Estimated by a model fitted to DFT

cubic Mg$_2$Sn(111) covered by hexagonal Zr$_5$Si$_3$(0001) / estimated r²SCAN+rVV10 (remark: this method failed a lab check: work of separation) / work of separation: 2.5 J/m²
Fddd TiGe2(111) on Fm-3m Al(111) / estimated r²SCAN+rVV10 / work of separation: 1.62 J/m²
P-3m1 Sb2Te(0001) on Pnma Cr3C(010) / estimated r²SCAN+rVV10 / work of separation: 2.94 J/m²
I4/mcm CuAl2(110) on P42/mnm NiF2(101) / estimated r²SCAN+rVV10 (remark: this method failed a lab check: work of separation) / work of separation: 1.02 J/m²
α-SrBr$_2$(110) covered by CrB-type TaB(111) / estimated r²SCAN+rVV10 (remark: this method failed a lab check: work of separation) / work of separation: 0.84 J/m²
cubic HfO$_2$(110) covered by tetragonal WO$_3$(001) / estimated r²SCAN+rVV10 / work of separation: 0.65 J/m²
rhombohedral LaAlO$_3$(11$\bar{2}$0) covered by cubic Rb$_3$AuO(110) / estimated r²SCAN+rVV10 / work of separation: 0.47 J/m²
SiO$_2$(101) (I$\bar{4}$2d) covered by orthorhombic Hf$_3$AlN(010) / estimated r²SCAN+rVV10 (remark: this method failed a lab check: work of separation) / work of separation: 3.05 J/m²
body-centered cubic W(110) covered by B1 NdS(100) / estimated r²SCAN+rVV10 / work of separation: 2.08 J/m²
orthorhombic NaAlF$_4$(010) covered by polar orthorhombic ZrO$_2$(110) / estimated r²SCAN+rVV10 / work of separation: 1.3 J/m²
monoclinic ScTaO$_4$(010) covered by orthorhombic Sr$_2$Si(100) / estimated r²SCAN+rVV10 / work of separation: 1.01 J/m²
rhombohedral NaN$_3$(01$\bar{1}$2) covered by cubic MgS(100) / estimated r²SCAN+rVV10 / work of separation: 0.53 J/m²
P-6m2 WC(10-11) on Cmcm CrB(021) / estimated r²SCAN+rVV10 / work of separation: 6.04 J/m²
orthorhombic SrCaGe(001) covered by rhombohedral PtTe(0001) / estimated r²SCAN+rVV10 (remark: this method failed a lab check: work of separation) / work of separation: 0.96 J/m²
cubic PrH$_2$(110) covered by tetragonal Hf$_5$Te$_4$(110) / estimated r²SCAN+rVV10 / work of separation: 1.06 J/m²
TaN(10$\bar{1}$0) (P$\bar{6}$m2) covered by fcc Cu(110) / estimated r²SCAN+rVV10 / work of separation: 2.01 J/m²
P63/mmc Hf(0001) on P-3m1 Cs2PtC2(10-10) / estimated r²SCAN+rVV10 (remark: this method failed a lab check: work of separation) / work of separation: 0.6 J/m²
Pnnm PtGe2(010) on R-3m RbTbS2(0001) / estimated r²SCAN+rVV10 (remark: this method failed a lab check: work of separation) / work of separation: 0.29 J/m²
tetragonal FePd(101) covered by cubic Sc$_3$InN(100) / estimated r²SCAN+rVV10 / work of separation: 3.15 J/m²
tetragonal Mo$_5$Si$_3$(110) covered by tetragonal Co$_2$B(101) / estimated r²SCAN+rVV10 / work of separation: 4.77 J/m²
stannite-type Cu$_2$CdGeTe$_4$(103) covered by tetragonal CdZnTe$_2$(100) [zincblende (110)] / estimated r²SCAN+rVV10 / work of separation: 0.43 J/m²
rhombohedral RbLaSe$_2$(10$\bar{1}$4) covered by body-centered cubic Mo(110) / estimated r²SCAN+rVV10 (remark: this method failed a lab check: work of separation) / work of separation: 1.34 J/m²
hexagonal Zn(0001) covered by monoclinic Ir$_4$Si$_5$(001) / estimated r²SCAN+rVV10 / work of separation: 2.26 J/m²
cubic NdSe(100) covered by monoclinic Nb$_2$Se(001) / estimated r²SCAN+rVV10 / work of separation: 1.14 J/m²